Estimated by a model fitted to DFT

## monoclinic HfO₂ in No. 14, nearest-neighbor B_Hf–Mg_Hf pair
ML-estimated hybrid DFT (HSE06) results
remark: shallow levels aren't counted
transition level ε(-1/0) measured from the VBM: 1.11 eV